ML-r²SCAN+rVV10 with HSE06 band edges gives Ir(001) on CaSnO3(001) (orthorhombic perovskite structure) an electron barrier height of 1.13 eV. ML-r²SCAN gives Li6WN4 [P42/nmc] an electron effective mass of 1.66 m_0.